## Mo21Sn2B20 (I4/mmm)
ML-r²SCAN results
bare Drude plasma energy: 3.5 eV

## Ca₄Rh₃Ta (P4/mmm, #123)
ML-r²SCAN results
largest intraband plasma frequency: 3.8 eV